Estimates for ideal, clean interfaces

Task: estimate the ML-r2SCAN+rVV10 result for ScGe(111) on ZrSi2(010).
Answer: interfacial work of separation 2.38 J m-2